A fitted model's guesses for possibly hypothetical materials (not simulated directly)

ML-r²SCAN+rVV10 predicts that Zn(0001) on HfO2(210) (polar orthorhombic hafnia structure) (remark: this method failed a lab check) has an interfacial cleavage energy of 0.8 J/m^2. ML-r2SCAN meta-GGA gives Bi2Ag9In2Ti2 (I41/amd, #141) an E_form of 0.0 eV/atom. ML-r2SCAN meta-GGA gives potassium acid fluoride (R-3m, #166) (at 300 K) an isotopically pure lattice thermal conductivity of 2.5 W/m-K. ML-r²SCAN+rVV10 with HSE06 band edges predicts that a missing selenium atom (v_Se) in molybdenum sulfoselenide (P63mc, #186) (in the growth that favours it most) (remark: further charges may be stable) has a formation energy with the Fermi level at midgap of 1.7 eV.